formula & theory & rigid work of separation [J/m2] \\
\hline
monolayer TiS$_{3}$ supported on Au(111) & ML-r²SCAN+rVV10 & 0.64 \\
monolayer BiOBr supported on Cu(110) & ML-r²SCAN+rVV10 & 0.55 \\
monolayer WSi2N4 on Ga(010) & ML-r²SCAN+rVV10 & 0.26 \\
monolayer PtSe$_{2}$ supported on Sn(101) & ML-r²SCAN+rVV10 & 0.48 \\
monolayer GaSe supported on Ru(10$\bar{1}$0) & ML-r²SCAN+rVV10 & 1.25 \\
monolayer MoSSe (Se side down) on ZrSiSe & ML-r²SCAN+rVV10 & 0.30 \\
monolayer α-In$_{2}$Se$_{3}$ (octahedral In down) supported on Sn(100) & ML-r²SCAN+rVV10 & 0.46 \\
monolayer SnS supported on In(001) & ML-r²SCAN+rVV10 & 0.47 \\
monolayer PtS2 on NiTe2 & ML-r²SCAN+rVV10 & 0.30 \\
monolayer SnSe2 on PtTe & ML-r²SCAN+rVV10 & 0.31 \\
monolayer BiOCl on NiAl(110) & ML-r²SCAN+rVV10 & 0.25 \\
monolayer WSSe (S side down) on Sn(100) & ML-r²SCAN+rVV10 & 0.39 \\
monolayer BiOI supported on NbN(100) & ML-r²SCAN+rVV10 & 0.69 \\
monolayer ZrS3 on VTe2 & ML-r²SCAN+rVV10 & 0.30 \\
monolayer arsenene supported on W(110) & ML-r²SCAN+rVV10 & 2.21 \\
monolayer SnSe supported on CoSi$_{2}$(111) & ML-r²SCAN+rVV10 & 0.94 \\
monolayer HfSe2 on Au(100) & ML-r²SCAN+rVV10 & 0.66 \\
monolayer WS$_{2}$ supported on In(101) & ML-r²SCAN+rVV10 & 0.40 \\
monolayer GeSe supported on Ir(111) & ML-r²SCAN+rVV10 & 2.07 \\
monolayer BiOBr supported on Sn(100) & ML-r²SCAN+rVV10 & 0.28 \\
monolayer BiOCl supported on Pt(100) & ML-r²SCAN+rVV10 & 0.65 \\
monolayer SnS$_{2}$ supported on TiSe$_{2}$ & ML-r²SCAN+rVV10 & 0.24 \\
monolayer BiOBr supported on Ni(100) & ML-r²SCAN+rVV10 & 0.70 \\
monolayer ZrSe$_{2}$ supported on VSe$_{2}$ & ML-r²SCAN+rVV10 & 0.27 \\